Surrogate-model predictions

Formula, Space group, System, Functional, Remark, Result
low quartz (silicon(IV) oxide), -, Ca–Sn complex (Ca(Si)–Sn(Si)), estimated HSE06, -, "complex binding energy (Ca(Si)⁺¹ + Sn(Si)⁰ → (Ca(Si)-Sn(Si))⁺¹, positive if bound) 0.55 eV"
bixbyite In2O3, Ia-3, Sr on In's site next to interstitial Ni, surrogate HSE06, shallow levels aren't counted, donor level (0/+1) below E_c 0.09 eV
titanium(IV) oxide, No. 141, "migration of the Sb interstitial, anatase, charge state +3", ML-predicted HSE06, -, migration barrier 1.6 eV
alpha-aluminum(III) oxide, -, Co–H complex (Co(i)–H(i)), ML-estimated HSE06, -, "complex binding energy (Co(i)⁻¹ + H(i)⁻¹ → (Co(i)-H(i))⁻², positive if bound) 0.25 eV"
monoclinic ZrO2, P21/c, Li on Zr's site next to interstitial O, ML-HSE06, shallow levels aren't counted, donor level (0/+1) below E_c 4.02 eV
disilicon dinitride oxide, No. 36, "migration of the B interstitial, orthorhombic, charge state +1", ML-estimated r²SCAN, -, migration barrier 1.6 eV
magnesium monoxide, No. 225, C–F complex (C(Mg)–F(O)), ML-estimated HSE06, -, "complex binding energy (neutral defects, positive if bound) 2.4 eV"
c-boron monoarsenide, -, Ti–H complex (Ti(B)–H(i)), ML-predicted HSE06, -, "complex binding energy (neutral defects, positive if bound) 1.39 eV"
calcium difluoride, No. 225, "Ba–vacancy pair moving on the Ca sublattice, fluorite-type, charge state -2", ML-HSE06, -, migration barrier 2.66 eV
wurtzite aluminium nitride, -, Mo–Mn complex (Mo(Al)–Mn(i)), ML-estimated HSE06, -, "complex binding energy (Mo(Al)⁺³ + Mn(i)⁺² → (Mo(Al)-Mn(i))⁺⁵, positive if bound) -2.42 eV"
2H-tungsten(IV) selenide, -, Mg–Mg complex (Mg(W)–Mg(W)), ML-HSE06, shallow levels aren't counted, double acceptor level (−2/−1) below E_c 0.64 eV
carbon, No. 227, Be–Sb complex (Be(C)–Sb(C)), estimated HSE06, shallow levels aren't counted, donor level (0/+1) above E_v 2.75 eV
zincblende gallium monoarsenide, -, Be–Sc complex (Be(Ga)–Sc(Ga)), ML-predicted HSE06, -, "complex binding energy (E_F at the VBM, positive if bound) 0.03 eV"
hafnium(IV) oxide, No. 29, Sr–Fe complex (Sr(Hf)–Fe(i)), ML-predicted HSE06, -, "complex binding energy (E_F at midgap, positive if bound) 0.74 eV"
indium monophosphide, No. 216, "migration of the I interstitial, zinc-blende, charge state -1", estimated r²SCAN, -, migration barrier 1.01 eV
wurtzite GaN, P63mc, Fe on Ga's site next to interstitial K, ML-estimated HSE06, -, "complex binding energy (Fe(Ga)⁻¹ + K(i)⁺¹ → (Fe(Ga)-K(i))⁰, positive if bound) 0.8 eV"
wurtzite zinc monoxide, -, Sn–Cl complex (Sn(Zn)–Cl(i)), ML-estimated HSE06, shallow levels aren't counted, transition level (+1/+3) above E_v 1.87 eV
Rh, Fm-3m, "F migration by the interstitial mechanism, fcc", estimated r²SCAN, -, migration barrier 0.72 eV
diamond cubic Si, Fd-3m, Pt on Si's site next to Sr on Si's site, surrogate HSE06, shallow levels aren't counted, double acceptor level (−2/−1) above E_v 1.02 eV
SnO2, P42/mnm, "As migration by the interstitial mechanism, rutile, charge +1", ML-predicted HSE06, -, migration barrier 0.77 eV
HfZrO4, Pc, "Ba on Hf's site next to Sc on Zr's site, an ordered alloy", ML-estimated HSE06, shallow levels aren't counted, acceptor level (−1/0) above E_v 1.01 eV
InGaZnO4, P2/m, "Sc on Ga's site next to Y on Zn's site, an ordered alloy", ML-HSE06, -, "complex binding energy (neutral defects, positive if bound) 0.09 eV"
GeO2, P3121, "Ga migration by the interstitial mechanism, α-quartz, charge -1", ML-r²SCAN, -, migration barrier 1.26 eV
molybdenite (moly disulfide), No. 194, Cl–Li complex (Cl(S)–Li(Mo)), ML-estimated HSE06, shallow levels aren't counted, double acceptor level (−2/−1) above E_v 0.79 eV
zinc-blende AlAs, F-43m, Sb on Al's site next to Te on As's site, ML-estimated HSE06, shallow levels aren't counted, triple donor level (+2/+3) above E_v 0.45 eV
zincblende Si0.5Ge0.5, -, "Al–Ga complex (Al(Ge)–Ga(Si)), ordered alloy phase", estimated HSE06, -, "complex binding energy (neutral defects, positive if bound) -0.06 eV"
zinc telluride, No. 216, F–N complex (F(Te)–N(i)), surrogate HSE06, -, "complex binding energy (F(Te)⁺¹ + N(i)⁻¹ → (F(Te)-N(i))⁰, positive if bound) 1.36 eV"
β-gallium sesquioxide, -, F–Cr complex (F(O)–Cr(i)), ML-estimated HSE06, -, "complex binding energy (neutral defects, positive if bound) 0.17 eV"
4H-carborundum, -, As–S complex (As(Si)–S(C)), surrogate HSE06, shallow levels aren't counted, double donor level (+1/+2) above E_v 1.52 eV
ceria (ceric oxide), No. 225, Ca–Li complex (Ca(Ce)–Li(Ce)), ML-HSE06, -, "complex binding energy (Ca(Ce)⁻² + Li(Ce)⁻³ → (Ca(Ce)-Li(Ce))⁻⁵, positive if bound) -0.42 eV"
cubic scandium sesquioxide, No. 206, F–Te complex (F(O)–Te(O)), ML-predicted HSE06, -, "complex binding energy (neutral defects, positive if bound) 0.64 eV"
beta-Si3N4, P63/m, Fe on Si's site next to interstitial Be, ML-HSE06, -, "complex binding energy (neutral defects, positive if bound) 5.14 eV"